Estimates, from a fitted model

Columns: ML-estimated enthalpy of formation [eV/atom]; ML-estimated bulk modulus [GPa]; ML-estimated hardness [GPa]; ML-estimated thermal conductivity [W/m·K]; ML-estimated melting temperature [K]
Mn$_{3}$Se$_{5}$, -0.63 49 2.6 1.9 1163
DyO$_{3}$Rh, -2.50 200 13 4.5 2045
DyPSb$_{6}$Zn$_{9}$, -0.27 59 2.6 1.4 1032
IOYb, -2.75 40 3.5 2.7 1606
InNbTe$_{4}$ (No. 12), -0.42 31 1.8 1.2 1109
AlBr$_{3}$H$_{15}$N$_{5}$, -0.58 15 0.9 1.5 467
Rb7CeTl2Cl16, -1.91 14 0.71 0.57 712
AlW3, -0.09 270 12 33 2647